Estimated by a model fitted to DFT

## P63mc Ru7B3(0001) on P6/mmm Li3N(11-20)
estimated r2SCAN+rVV10 results
remark: this method failed a lab check: work of separation
work of separation: 3.35 J/m²